Output of a DFT surrogate for known or invented materials

[ML-HSE06] Mg3Te4Zn [I-42m], zinc-site aluminum (remark: further charges may be stable): (+/0) donor level above the valence band = 2.77 eV
[ML-r²SCAN] Er2TaCo3 [P63/mmc]: unscreened plasma frequency = 2.55 eV
[ML-r2SCAN on a learned potential's paths] Au3CaGe [P4/nmm], vacancy-mediated calcium self-diffusion, path: the easiest: migration energy ΔEm = 1.36 eV
[ML-r²SCAN] GaP [F-43m], (110) surface plane: surface energy σ = 0.90 J/m2